Estimates for ideal, clean interfaces

Formula; Functional; Remark; Result
Co₂Si(100) (Pnma)/RbAlF₄(111) (P4/mbm) junction; ML-r2SCAN+rVV10; this method failed a lab check: work of separation; work of separation (WoS) 0.83 J/m²
CuAu(101) bonded to fluorite-type CeO₂(111); ML-r2SCAN+rVV10; this method failed a lab check: a work of adhesion's change between two substrates; interfacial cleavage energy 1.03 J/m²
CuPd(110) bonded to Co2Si-type Ni₂Si(100); ML-r2SCAN+rVV10; this method has passed no lab check, and failed one on pairs that react; interfacial cleavage energy 3.56 J/m²
Mo₅Ge₃(100) (I4/mcm)/SiO₂(110) (I4̄2d) junction; ML-r2SCAN+rVV10; this method failed a lab check: work of separation; work of separation (WoS) 1.8 J/m²
Pm-3m TbZn(100) on I4/mcm CuAl2(211); ML-r2SCAN+rVV10; -; work of separation (WoS) 2.66 J/m²
Nb₃Sn(100) (Pm3̄n)/AlGaAs₂(100) (P4̄m2) [zincblende (110)] junction; ML-r2SCAN+rVV10; this method failed a lab check: work of separation; work of separation (WoS) 2.23 J/m²
TbHg(110) (Pm3̄m)/SnF₃(110) (Fm3̄m) junction; ML-r2SCAN+rVV10; this method failed a lab check: work of separation; work of separation (WoS) 2.79 J/m²
P41212 Ti5Si4(100) on Pm-3n V3Ge(111); ML-r2SCAN+rVV10; -; work of separation (WoS) 4.46 J/m²
Zn(0001) bonded to B-type pentoxide-type Nb₂O₅(111); ML-r2SCAN+rVV10; this method failed a lab check: a work of adhesion's change between two substrates; interfacial cleavage energy 0.47 J/m²
Ta(100) (Im3̄m)/BaTiF₆(011̄2) (R3̄m) junction; ML-r2SCAN+rVV10; this method failed a lab check: work of separation; work of separation (WoS) 1.2 J/m²
Pd(111) bonded to rutile-type ZnF₂(110); ML-r2SCAN+rVV10; this method failed a lab check: a work of adhesion's change between two substrates; interfacial cleavage energy 0.77 J/m²
LaPb₃(100) (Pm3̄m)/Li₂Te(110) (Fm3̄m) junction; ML-r2SCAN+rVV10; this method failed a lab check: work of separation; work of separation (WoS) 0.55 J/m²
Mo₂N(001) (I4₁/amd)/Cu₃Ge(001) (Pmmn) junction; ML-r2SCAN+rVV10; -; work of separation (WoS) 2.63 J/m²
NbGe₂(101̄1) (P6₂22)/MoSi₂(101) (I4/mmm) junction; ML-r2SCAN+rVV10; -; work of separation (WoS) 2.98 J/m²
SrSn₂As₂(0001) (R3̄m)/GeO₂(100) (P4₂/mnm) junction; ML-r2SCAN+rVV10; this method failed a lab check: work of separation; work of separation (WoS) 0.3 J/m²
I4/mmm NbPd3(101) on P42/mnm V8N(100); ML-r2SCAN+rVV10; -; work of separation (WoS) 4.82 J/m²